Approximate values: calculated results with some random noise added.

For the unrelaxed work of separation of HfS₂ monolayer supported on Ta(111) (remark: the sheet didn't stay whole), approximate r²SCAN+rVV10 yields about 2.56 J/m².
In approximate r²SCAN+rVV10, the unrelaxed work of separation associated with monolayer SnS2 on TiN(100) is 0.7 J/m².
Note that the approximate r²SCAN+rVV10 unrelaxed work of separation for GaS monolayer supported on Pb(111) is about 0.45 J/m².
The approximate r²SCAN+rVV10 data give the unrelaxed work of separation for monolayer MoTe2 on HfN(100) as 1.31 J/m².
